Properties predicted by machine learning for possibly hypothetical materials:

With ML-DFT (r2SCAN), we obtain for CuPdAl (I4mm) a L* value of 84.5.

Calculations on SrNIn (Pmmm) with ML-DFT (r2SCAN) yield a L* value of 63.0.

Calculations on La2Ir9B6 (P6/mmm) with ML-DFT (r2SCAN) yield a L* value of 72.6.

With ML-DFT (r2SCAN), we obtain for Co₅Pt (Cm) a L* value of 85.4.

With ML-DFT (r2SCAN), we obtain for Li8GdMgSi2 (P-3m1) a L* value of 73.2.

With ML-DFT (r2SCAN), we obtain for Fe₇PdN₂ (Fm-3m) a L* value of 75.3.

With ML-DFT (r2SCAN), we obtain for Sc₂TaCo₅B₂ (P4/mbm) a L* value of 76.2.

With ML-DFT (r2SCAN), we obtain for V₅W₄Mo (P4/mmm) a L* value of 79.9.

Calculations on Pd₆GaSn₂ (P-62m) with ML-DFT (r2SCAN) yield a L* value of 80.3.

Calculations on Ca₃YW₆Si₈ (P1) with ML-DFT (r2SCAN) yield a L* value of 74.3.

Calculations on Y₃Cu₂Zn₂ (C2/m) with ML-DFT (r2SCAN) yield a L* value of 79.2.

With ML-DFT (r2SCAN), we obtain for Mg₅Ni₄Al (P4/mmm) a L* value of 81.1.

With ML-DFT (r2SCAN), we obtain for Ge₂RuAl₄ (C2/m) a L* value of 76.9.

With ML-DFT (r2SCAN), we obtain for Ca₁₂Nd₈Mg₁₅Al₅ (C222) a L* value of 81.7.

Calculations on SrCaLa₁₄ (P4/mmm) with ML-DFT (r2SCAN) yield a L* value of 87.1.

With ML-DFT (r2SCAN), we obtain for FeCa₆ (Cmcm) a L* value of 84.3.